According to ML-DFT (r2SCAN), the YAs/CdTe (001) interface has an interfacial energy γ of 0.13 J/m².

According to ML-r2SCAN+U, Ti₂NbAl₂SbO₁₂ (P1̄, no. 2) (at 300 K) has a monoisotopic lattice thermal conductivity of 8.8 W/mK.

According to ML-hybrid DFT (HSE06), Na4La3Mn9Fe16O48 (P1) has a predicted band gap of 1.24 eV.

According to ML-DFT (r2SCAN), Pd9Au2Hg2MgSb2 (P4mm) has a formation energy of -0.35 eV atom⁻¹.